Surrogate-model predictions for possibly hypothetical materials:

crystal & symmetry & method & static k value \\
\hline
BaCu(NO4)F & P212121 & ML-r2SCAN and HSE06 & 8.5 \\
tetragonal calcium americium vanadium oxide CaAmV$_2$O$_8$ & No. 119 & ML-r2SCAN and HSE06 & 13.1 \\